{"compound": "CsRbS", "space_group": "F4̄3m, #216", "system": "v_S migration, ion charge: -2, path: the easiest", "method": "ML-r²SCAN+rVV10 on a learned potential's paths", "migration barrier [eV]": 1.05}
{"compound": "LiPdH₂", "space_group": "P2/m, #10", "system": "v_Pd migration, path: the easiest", "method": "ML-r²SCAN on a learned potential's paths", "migration barrier [eV]": 1.15}
{"compound": "Ac3TaO7", "space_group": "Cmcm", "system": "Ac migration by the vacancy mechanism, charge: 3, path: the easiest", "method": "ML-r²SCAN on a learned potential's paths", "migration barrier [eV]": 1.88}
{"compound": "La₃Ag₂Ca", "space_group": "Cmmm, #65", "system": "v_La migration, path: the easiest", "method": "ML-r²SCAN on a learned potential's paths", "migration barrier [eV]": 0.46}
{"compound": "GeSe", "space_group": "Pnma, #62", "system": "v_Se migration, ion charge: -2, path: the easiest", "method": "ML-HSE06 on a learned potential's paths", "migration barrier [eV]": 0.72}
{"compound": "PdScO₂", "space_group": "R3̄m, #166", "system": "interstitial Pd diffusion, ion charge: 1, path: the easiest", "method": "ML-HSE06 on a learned potential's paths", "migration barrier [eV]": 0.38}
{"compound": "Lu3ZnN", "space_group": "Pm-3m", "system": "N migration by the interstitial mechanism, path: the easiest", "method": "ML-r²SCAN on a learned potential's paths", "migration barrier [eV]": 1.56}
{"compound": "NaFe₃Sc₆Si₆O₂₁(BO₃)₃F", "space_group": "R3m, #160", "system": "v_F migration, ion charge: -1, path: the easiest", "method": "ML-r²SCAN+U on a learned potential's paths", "migration barrier [eV]": 4.50}